| Formula | Space group | Method | Predicted E_g [eV] |
|---|---|---|---|
| orthorhombic CuLi₂I₃ | #36 | ML-r²SCAN | 3.20 |
| tetragonal Mo₂Nb₄Ti₆NpZr₃C₁₆ | #139 | ML-r²SCAN | 0.00 |